Estimates, from a fitted model

# ML-estimated thermal conductivity [W/m·K]; ML-estimated θ_D [K]; ML-estimated shear modulus [GPa]; ML-estimated mean atomic volume [Å³]
Sr₀.₅₅Ca₀.₄₅F₂ (strontium calcium fluoride) 4.25 414 37 15.02
GeH2O3 5.3 473 34 9.24
MgCd2HgS4 1.67 213 17 24.3
MnZnCr2Se6 1.76 252 26 21.1
LaBe₆Sb₅ (lanthanum beryllium antimonide) 6.9 339 45 19.69
Er₄Zn₂As₅ (erbium zinc arsenide) 1.98 272 44 22.8
GaSiAgS4 0.86 275 21 21.4
AlSF (P63/mmc) 6.1 497 47 15.70
MnClTe₃ (C2/m, no. 12) 1.07 170 14 28.9
Hg0.08Be0.92Se (F-43m) 8.5 369 44 17.74
AgGe2BiSe6 0.60 178 15 25.7
Lu0.39Gd0.61VO4 6.7 395 49 13.46
chromium diarsenide 6.4 431 80 16.08
GeCdSe2 (Pnma) 1.34 200 18 24.3
Ba₁₁Fe₈O₁₅F₁₄ 3.15 345 43 14.69
Na₂P₄Pd₃O₁₄ 4.33 353 25 12.96